Estimates for ideal, clean interfaces

[ML-r²SCAN+rVV10] CrB(021)/OsP2(010) (remark: this method failed a lab check: work of separation): work of separation per unit area = 4.59 J/m2
[ML-r²SCAN+rVV10] TbHg(111)/CdTe(111)A (remark: this method failed a lab check: work of separation): work of separation per unit area = 1.7 J/m2
[ML-r²SCAN+rVV10] Ti3B4(001)/LaVO4(001) (remark: this method failed a lab check: work of separation): work of separation per unit area = 2.09 J/m2
[ML-r²SCAN+rVV10] Pt(001) on ZrO2(100) (polar orthorhombic hafnia structure) (remark: this method failed a lab check: a work of adhesion's change between two substrates): interface separation energy = 1.47 J/m2
[ML-r²SCAN+rVV10] P6/mmm TaB2(10-12) on I4/mmm Y2BiO2(103): work of separation per unit area = 1.95 J/m2
[ML-r²SCAN+rVV10] P63/mcm Ta5N6(10-10) on Fm-3m SrTe(100) (remark: this method failed a lab check: work of separation): work of separation per unit area = 1.46 J/m2
[ML-r²SCAN+rVV10] Nb(110)/VN(100): work of separation per unit area = 3.2 J/m2
[ML-r²SCAN+rVV10] P63/mmc NiSb(10-10) on P212121 GeF2(100) (remark: this method failed a lab check: work of separation): work of separation per unit area = 0.51 J/m2
[ML-r²SCAN+rVV10] CuZn(110) on TiSi2(111) (C49 structure) (remark: this method has passed no lab check, and failed one on pairs that react): interface separation energy = 2.31 J/m2
[ML-r²SCAN+rVV10] C2/c Pd5B2(100) on Fm-3m Rb2O(111) (remark: this method failed a lab check: work of separation): work of separation per unit area = 0.67 J/m2
[ML-r²SCAN+rVV10] LaMg3(100)/Mo3Si(100): work of separation per unit area = 2.76 J/m2
[ML-r²SCAN+rVV10] NbSb2(20-1)/CoSi2(111): work of separation per unit area = 1.74 J/m2
[ML-r²SCAN+rVV10] Pnma YF3(010) on P4/nmm AcOBr(001): work of separation per unit area = 0.46 J/m2
[ML-r²SCAN+rVV10] TaN(11-20) [P-6m2]/Li2PdO2(011) (remark: this method failed a lab check: work of separation): work of separation per unit area = 3.41 J/m2
[ML-r²SCAN+rVV10] Na(110) on HfSiO4(100) (zircon structure) (remark: this method failed a lab check: a work of adhesion's change between two substrates): interface separation energy = 0.68 J/m2
[ML-r²SCAN+rVV10] cubic C(100)/ScAuSn(110): work of separation per unit area = 4.16 J/m2
[ML-r²SCAN+rVV10] YRh2(111)/K2Pt(111) (remark: this method failed a lab check: work of separation): work of separation per unit area = 1.63 J/m2
[ML-r²SCAN+rVV10] Fd-3m YPt2(100) on P63/mmc Ta3AlC2(0001): work of separation per unit area = 4.22 J/m2
[ML-r²SCAN+rVV10] Fd-3m YNi2(100) on Fm-3m Ir(110): work of separation per unit area = 4.64 J/m2
[ML-r²SCAN+rVV10] Ba3P4(010)/BaO(100): work of separation per unit area = 0.49 J/m2
[ML-r²SCAN+rVV10] HfC(100)/KPrO2(10-14) (remark: this method failed a lab check: work of separation): work of separation per unit area = 0.72 J/m2
[ML-r²SCAN+rVV10] AlB2-type YSi2(10-11)/CsH(110) (remark: this method failed a lab check: work of separation): work of separation per unit area = 0.64 J/m2
[ML-r²SCAN+rVV10] Pt3Sn(111) on LaInO3(001) (orthorhombic perovskite structure) (remark: this method failed a lab check: a work of adhesion's change between two substrates): interface separation energy = 1.56 J/m2
[ML-r²SCAN+rVV10] V3B2(201)/SrF2(110) (remark: this method failed a lab check: work of separation): work of separation per unit area = 0.92 J/m2
[ML-r²SCAN+rVV10] Ta2Se3(10-1)/CuBr(110) (remark: this method failed a lab check: work of separation): work of separation per unit area = 0.29 J/m2
[ML-r²SCAN+rVV10] CuZn(110) on Zr-terminated CaZrO3(010) (orthorhombic perovskite structure) (remark: this method failed a lab check: a work of adhesion's change between two substrates): interface separation energy = 1.08 J/m2
[ML-r²SCAN+rVV10] P213 RhSi(110) on Pmmn TaNi3(001): work of separation per unit area = 3.77 J/m2
[ML-r²SCAN+rVV10] Pm-3m Ti3AlN(100) on R-3m RbLuSe2(0001) (remark: this method failed a lab check: work of separation): work of separation per unit area = 0.29 J/m2
[ML-r²SCAN+rVV10] Fm-3m NbC(100) on Fm-3m ZrB12(111): work of separation per unit area = 2.96 J/m2
[ML-r²SCAN+rVV10] LiZn(110)/SrCuAs(10-10) (remark: this method failed a lab check: work of separation): work of separation per unit area = 1.13 J/m2
[ML-r²SCAN+rVV10] Fm-3m Ag(111) on Pca21 PtGeSe(010) (remark: this method failed a lab check: work of separation): work of separation per unit area = 1.28 J/m2
[ML-r²SCAN+rVV10] AlInN2(100) [wurtzite (11-20)]/HfPdSn(100): work of separation per unit area = 2.11 J/m2